Estimates for ideal, clean interfaces

Task: estimate the ML-r²SCAN+rVV10 result for molybdenum diphosphide (010)/copper diselenide (010).
Answer: ideal work of separation (W_sep) 1.03 J/m^2

Task: estimate the ML-r²SCAN+rVV10 result for Pt2Ge3(100)/Na2PtO2(011) (remark: this method failed a lab check: work of separation).
Answer: ideal work of separation (W_sep) 0.88 J/m^2

Q: What does ML-r²SCAN+rVV10 give for Pm-3n Mo3Ge(100) on C2/m TaAs2(20-1)?
A: The ideal work of separation (W_sep) is 3.16 J/m^2.

Q: What does ML-r²SCAN+rVV10 give for strontium disulfide (001)/gold(I) bromide (001)?
A: The ideal work of separation (W_sep) is 0.26 J/m^2.